Throughout this document, values are a machine-learned model's estimates of what the named functional would produce, not calculations or measurements. Some random noise has been added.

Turning to the interface between CuAu(101) and Ru-ended RuSi(111) (caesium chloride structure) containing Ti at an areal density of 2.9 nm^-2 (remark: this method has passed no lab check, and failed one on pairs that react), the ML-estimated r2SCAN+rVV10 impurity-modified work of separation amounts to 3.1 J/m².
ML-estimated HSE06 | the nearest-neighbour configuration of Hf at a site normally held by Si and Sc on the Si sublattice in SiGe (F-43m) (remark: all defects neutral) | defect-pair binding energy | 0.0 eV
For the work of separation (relaxed separated slabs minus the joined interface, per unit area, with the impurity on its preferred side) for C-ended Ti3AlC(111) (antiperovskite structure) covered first with an amount of Cl equivalent to 1/4 ML and then with Ta(110) (remark: this method has passed no lab check, and failed one on pairs that react), the ML-estimated r2SCAN+rVV10 value is about 2.88 J/m2.
In ML-estimated r2SCAN+rVV10, the relaxed separation work (lower of the values for leaving the impurity on the film or on the substrate) associated with PtCoO2(01-12) (delafossite structure) coated with Pt(001), with a sheet density of 1.2e15 O atoms per cm² at the boundary (remark: this method has passed no lab check, and failed one on pairs that react) is 2.2 J/m2.
The entry for Fe at an interstitial site at the plane of contact between MgGa2 (relaxed from COD 1523559) and Ge(001) (remark: an idealized interface) records the ML-estimated r2SCAN interface segregation energy (referenced to the dopant inside the semiconductor, negative if the best interface site attracts it) as about -2.7 eV.
The entry for SiGe, ordered as zinc blende (the real alloy is random) containing the Pd interstitial and an interstitial Nb atom as nearest neighbours records the ML-estimated HSE06 binding energy (separated minus paired, all defects neutral) as 1.20 eV.
Within ML-estimated HSE06, the defect binding energy (pair and separate parts all uncharged, positive means bound) for a single Pt interstitial immediately neighbouring a single Y atom replacing Al in rhombohedral LaAlO3 comes to 1.0 eV.
